Calculated results with some random noise added

polar orthorhombic HfO2 (space group Pca21), Sr on Hf's site next to Ti on Hf's site | approximate HSE06 | -2/-3 thermodynamic level below the CBM: 1.88 eV